ML-DFT-r2SCAN predicts that AlNi4PtSi4 (space group No. 65) has a shear modulus of elasticity of 72 GPa.
ML-r2SCAN+rVV10 predicts that the (010) face of CdMg2Se3 (space group No. 5) (from the bulk band edges) has an ionization potential of 6.45 eV.
ML-DFT-r2SCAN predicts that Rh solute in Cu at 500 K has a GB segregation free energy of -0.13 eV.
an ML model of the study of adsorption in HSE06 (starting from r2SCAN's structures) predicts that the (211) face of B4HfTa5 (space group No. 83) has an E_ads(H) from HSE06 of -1.35 eV.
ML-HSE06+SOC predicts that the In0.5Ga0.5As0.9375Sb0.0625–ZnSe heterointerface, pseudomorphic on InP(001) (remark: this method failed a lab check) has a valence band offset ΔEv (positive if lower in the second layer) of 0.80 eV.
ML-DFT-r2SCAN gives Al3Ga5Nd5O32Sc3Zn8 (space group No. 82) an εs of 15.8.
ML-DFT-r2SCAN gives the (110) surface of SrMn12 (space group Fm-3c) a work function Φ of 3.45 eV.
ML-r2SCAN+rVV10 with HSE06 band edges gives the point defect Zn_{i} in As3Cd2Na3Zn (space group No. 14) (remark: further charges may be stable) a (+/0) level relative to the valence band maximum of 0.64 eV.
ML-r2SCAN+rVV10 with HSE06 band edges predicts that tetragonal Hf3Ge(110) deposited on monoclinic Ta2O5(100) (remark: this method failed a lab check) has an n-type SBH of 0.45 eV.
ML-DFT-r2SCAN predicts that Ge2H2Si5 (space group No. 39) has a predicted E_gap of 1.19 eV.
ML-HSE06+SOC predicts that the Cd0.6875Zn0.3125Se–AlAs heterointerface, pseudomorphic on InP(001) (remark: this method failed a lab check) has a conduction band offset ΔEc (positive if lower in the first layer) of 0.65 eV.
ML-DFT-r2SCAN predicts that the point defect V_{O}⁰ in CaOSb2Ti2 (space group No. 123) (O-rich) has a defect formation energy of 5.91 eV.